A fitted model's guesses for materials that may not exist

Sc<sub>4</sub>Bi<sub>2</sub>S<sub>3</sub>O<sub>6</sub> (space group P1), temperature: 300 by ML-r2SCAN+rVV10 -> average lattice thermal conductivity κ<sub>L</sub> at 300 K without isotope scattering (Boltzmann transport equation, r2SCAN) 2.7 W/(m·K)
Cs<sub>4</sub>La<sub>6</sub>Sn<sub>4</sub>Se<sub>9</sub>O<sub>10</sub> (space group R-3m), at T = 300 K by ML-r2SCAN -> isotopically pure lattice thermal conductivity 1.5 W/(m·K)
K4Sb7AsO22 (space group Cm) by ML-r2SCAN -> average lattice thermal conductivity κ<sub>L</sub> at 300 K without isotope scattering (Boltzmann transport equation, r2SCAN) 2.1 W/(m·K)
H<sub>17</sub>C<sub>13</sub>N<sub>11</sub>O<sub>9</sub> (space group Imm2) by ML-r2SCAN -> average lattice thermal conductivity κ<sub>L</sub> at 300 K without isotope scattering (Boltzmann transport equation, r2SCAN) 2.4 W/(m·K)
Sn(SO<sub>3</sub>)<sub>2</sub> (space group P2<sub>1</sub>/c), at T = 300 K by ML-r2SCAN -> isotopically pure lattice thermal conductivity 2.3 W/(m·K)
Ba<sub>3</sub>Sr<sub>2</sub>Ta<sub>4</sub>O<sub>15</sub> (space group P-3m1), at T = 300 K by ML-r2SCAN -> isotopically pure lattice thermal conductivity 3.0 W/(m·K)
Cs<sub>3</sub>AcTlZnF<sub>11</sub> (space group C2), temperature: 300 by ML-r2SCAN -> average lattice thermal conductivity κ<sub>L</sub> at 300 K without isotope scattering (Boltzmann transport equation, r2SCAN) 0.6 W/(m·K)
RaY₂Te₄ (space group Pnma) by ML-r2SCAN -> average lattice thermal conductivity κ<sub>L</sub> at 300 K without isotope scattering (Boltzmann transport equation, r2SCAN) 1.6 W/(m·K)
BaSb<sub>2</sub>Al<sub>2</sub>O<sub>7</sub> (space group R32), at T = 300 K by ML-r2SCAN -> isotopically pure lattice thermal conductivity 2.8 W/(m·K)
Ga2ScN3 (space group P-3m1) by ML-r2SCAN+rVV10 -> average lattice thermal conductivity κ<sub>L</sub> at 300 K without isotope scattering (Boltzmann transport equation, r2SCAN) 11 W/(m·K)
Ra<sub>3</sub>PbF<sub>8</sub> (space group I4/mmm), at T = 300 K by ML-r2SCAN -> isotopically pure lattice thermal conductivity 2.1 W/(m·K)
Gd2Te4O11 (space group C2/c) by ML-r2SCAN -> average lattice thermal conductivity κ<sub>L</sub> at 300 K without isotope scattering (Boltzmann transport equation, r2SCAN) 2.1 W/(m·K)
Ag2NiMnO4 (space group P2/m), at 300 K by ML-r2SCAN+U -> isotopically pure lattice thermal conductivity 23 W/(m·K)
K<sub>8</sub>Ca<sub>2</sub>Al<sub>2</sub>HgO<sub>11</sub> (space group P3), at T = 300 K by ML-r2SCAN -> isotopically pure lattice thermal conductivity 1.3 W/(m·K)
YZn<sub>8</sub>Co<sub>15</sub>S<sub>32</sub> (space group R-3m), temperature: 300 by ML-r2SCAN -> average lattice thermal conductivity κ<sub>L</sub> at 300 K without isotope scattering (Boltzmann transport equation, r2SCAN) 15 W/(m·K)
Ca(HTeK<sub>3</sub>)<sub>2</sub>·H<sub>2</sub>K (space group P-1), at T = 300 K by ML-r2SCAN -> isotopically pure lattice thermal conductivity 0.9 W/(m·K)